Estimates, from a fitted model

# ML-estimated atomic volume Ω [Å^3]; ML-estimated highest zone-centre phonon frequency [THz]
CsGaF4 16.83 17.8
Sc0.4Ga0.6N 12.02 21.3
N9S7I2Bi (No. 2) 21.4 46.0
Fe0.38Zn0.62O 11.20 17.0
Zn3Se2O9 13.03 28.9
NdGa3Mn (I4mm) 18.56 8.18
TiNbInBi2O9 12.96 25.6
Sr2CePtO6 13.80 21.1
BaPb2Cl6 27.7 6.45
Te13Si21Cu6 24.1 13.7
ZnCoH10C4N2O7 9.61 98.5
KSn9Rh2 24.7 6.32
Ho2Br5F21 16.39 19.4
KGd(CrO4)2 15.31 28.2
BAl3Se3 21.3 23.2
CuO8H6N2Cl2 11.13 105